Learned estimates of DFT results for possibly hypothetical materials:

| Crystal | Space group | Theory | Longitudinal e_max [C/m2] |
|---|---|---|---|
| Pd2PO4 | Fdd2 | ML-r2SCAN+U and HSE06 | 0.52 |